Estimates from a network trained on simulations for materials that may not exist.

1. K3LiN2O7 (space group P-1): ML-r2SCAN meta-GGA (remark: without LO-TO splitting) highest optical phonon frequency at Γ 1315 cm^-1
2. YInO3/NaTa0.5Sb0.5O3 on SrTiO3(001): an ML model of a dielectric-dependent hybrid + spin-orbit coupling (remark: this method failed a lab check) conduction-band offset (NaTa0.5Sb0.5O3 minus YInO3) -0.44 eV